monoclinic SrAlVO₅ [C2/c]
functional: ML-DFT (r2SCAN)
predicted least direct gap with spin-orbit coupling: 2.55 eV

triclinic C₂H₆AuO₂PS₂ [P1̄]
functional: ML-r2SCAN+rVV10
predicted least direct gap with spin-orbit coupling: 2.50 eV

Sc2(SO4)3 [R-3]
functional: ML-DFT (r2SCAN)
predicted least direct gap with spin-orbit coupling: 5.03 eV

monoclinic Sb₄(As₂Se₆)₃ [P2₁/c]
functional: ML-r2SCAN+rVV10
predicted least direct gap with spin-orbit coupling: 1.19 eV